Estimates from a network trained on simulations

Calculations on a (011) slab of MnP-type RhAs with ML-r2SCAN yield a workfunction of 4.96 eV.
Calculations on a (112) slab of tetragonal Y₅Si₂Sb in I4/mcm, No. 140 with ML-r2SCAN yield a workfunction of 2.85 eV.
With ML-r2SCAN, we obtain for a (120) slab of orthorhombic TiNiFe₂ in Cmmm, No. 65 a workfunction of 4.32 eV.
Calculations on a (110) slab of orthorhombic Ti₂CuZn₃ in Fmmm, No. 69 with ML-r2SCAN yield a workfunction of 4.33 eV.
Calculations on a (331) slab of cubic Sn₃Al in Fm-3m, No. 225 with ML-r2SCAN yield a workfunction of 4.23 eV.
Calculations on a (111) slab of tetragonal Ni₁₂Al₄C in P4/mmm, No. 123 with ML-r2SCAN yield a workfunction of 4.82 eV.
With ML-r2SCAN, we obtain for the (102) surface of Co3IrGa4 in I4/mmm a workfunction of 4.65 eV.
Calculations on a (40-1) slab of monoclinic Ru₃Rh₄ in C2/m, No. 12 with ML-r2SCAN yield a workfunction of 4.94 eV.
With ML-r2SCAN+rVV10, we obtain for a (100) slab of monoclinic Fe₃Cu in C2/m, No. 12 a workfunction of 4.24 eV.
With ML-r2SCAN, we obtain for a (310) slab of orthorhombic Li₂Nd₂Ge₃ in Cmcm, No. 63 a workfunction of 3.50 eV.
Calculations on a (111) slab of tetragonal Pd₅BiAs in P4/mmm, No. 123 with ML-r2SCAN yield a workfunction of 4.58 eV.
With ML-r2SCAN, we obtain for the (10-10) surface of Y3Pd in P63/mmc a workfunction of 3.13 eV.
With ML-r2SCAN, we obtain for a (010) slab of monoclinic Pd₈ZnAs₂ in Cm, No. 8 a workfunction of 4.79 eV.
With ML-r2SCAN+rVV10, we obtain for the (111) surface of ScGa in Pm-3m a workfunction of 3.93 eV.
Calculations on a (001) slab of monoclinic Cu₃Ba in C2/m, No. 12 with ML-r2SCAN yield a workfunction of 2.24 eV.
Calculations on a (112) slab of tetragonal ordered Mg₀.₅Zn₀.₅Ag₃ in P4/mmm, No. 123 with ML-RPBE yield a workfunction of 4.17 eV.